Predictions of a model fitted to DFT for materials that may not exist (not first-principles results).

* Ca16CuSi7O32 (P1), (010) surface: ML-r2SCAN γ$_{surf}$ 1.0 J m⁻²